Properties predicted by machine learning for known or invented materials:

1. W2O3(PO4)2 (space group P21/c): ML-r2SCAN+U effective mass of holes 9 mₑ
2. CaMg<sub>4</sub>S<sub>5</sub> (space group P-1, no. 2): ML-r2SCAN, averaged at 300 K, over all directions mean hole effective mass m<sub>h</sub>* 1.1 mₑ
3. ZnTa<sub>2</sub>O<sub>4</sub> (space group P1, no. 1): ML-r2SCAN+U effective mass of holes 0.9 mₑ
4. BaAg<sub>2</sub>SiSeS<sub>3</sub> (space group P1, no. 1): ML-DFT (r2SCAN) effective mass of holes 0.5 mₑ
5. La<sub>4</sub>O<sub>5</sub>Te (space group P-3m1, no. 164): ML-DFT (r2SCAN) effective mass of holes 1.0 mₑ
6. C<sub>14</sub>H<sub>14</sub>Sn (space group P-1, no. 2): ML-r2SCAN+rVV10 effective mass of holes 6 mₑ
7. LiCuBO3 (space group C2/c): ML-DFT (r2SCAN) effective mass of holes 6 mₑ
8. C<sub>12</sub>H<sub>17</sub>NO<sub>5</sub>S (space group P-1, no. 2): ML-r2SCAN+rVV10 effective mass of holes 11 mₑ
9. Sc<sub>4</sub>O<sub>4</sub>Se<sub>3</sub> (space group Amm2, no. 38): ML-r2SCAN+rVV10, averaged at 300 K mean hole effective mass m<sub>h</sub>* 0.4 mₑ
10. MgTi<sub>11</sub>O<sub>20</sub> (space group Pm, no. 6): ML-r2SCAN+U effective mass of holes 13 mₑ
11. Eu<sub>4</sub>Co<sub>8</sub>Ge<sub>11</sub>Te<sub>7</sub>S<sub>8</sub> (space group C2, no. 5): ML-DFT (r2SCAN) effective mass of holes 9 mₑ
12. Cs<sub>2</sub>VReBr<sub>7</sub>Cl<sub>3</sub> (space group Pm, no. 6): ML-r2SCAN+rVV10 effective mass of holes 6 mₑ
13. B<sub>20</sub>H<sub>14</sub>N<sub>4</sub> (space group P-1, no. 2): ML-r2SCAN+rVV10 effective mass of holes 6 mₑ
14. Mn2Cr2O5 (space group C2): ML-r2SCAN+U effective mass of holes 6 mₑ
15. C<sub>13</sub>H<sub>11</sub>N (space group P2<sub>1</sub>, no. 4): ML-r2SCAN+rVV10 effective mass of holes 7 mₑ
16. K<sub>4</sub>NaSr<sub>3</sub>Tl<sub>3</sub>GeCl<sub>24</sub> (space group P-1, no. 2): ML-r2SCAN+rVV10 effective mass of holes 9 mₑ